monolayer bismuth selenide/cobalt (0001) interface; ML-r2SCAN+rVV10 with HSE06 band edges (remark: this method failed a lab check); electron Schottky barrier: -0.80 eV
Zn2GeSiN4 (Pmc21); ML-DFT-r2SCAN; average lattice thermal conductivity κ_L at 300 K without isotope scattering (Boltzmann transport equation, r2SCAN): 62 W/mK
amorphous Si–P–C (50 at.% Si, 38 at.% P and 12 at.% C, mass density 2.492 g cm⁻³); ML-r2SCAN+rVV10 (remark: a learned potential made the glass); Young's modulus: 126 GPa
tetragonal praseodymium oxychloride (001)/hexagonal indium nitride (101̄0) interface; ML-r2SCAN+rVV10 with HSE06 band edges (remark: 4f levels left out); VBO (PrOCl − InN): -2.06 eV
Sr₃Fe₂TeO₉ (#12), V_{O}⁰ center, O-rich growth conditions; ML-DFT-r2SCAN; formation enthalpy: 2.86 eV
LiGaPb₂Cl₆ (#146); ML-DFT-HSE06; estimated bandgap energy: 3.82 eV
Fe2As on β-Ga2O3(100); ML-r2SCAN with HSE06 band edges (remark: this method failed a lab check); electron Schottky barrier: 0.89 eV
In₂O₃ (#167), Ni_{O} center, in the growth environment that most promotes this defect; ML-r2SCAN with HSE06 band edges (remark: further charges may be stable); formation energy ΔE_f with the Fermi level at the center of the bandgap: 0.69 eV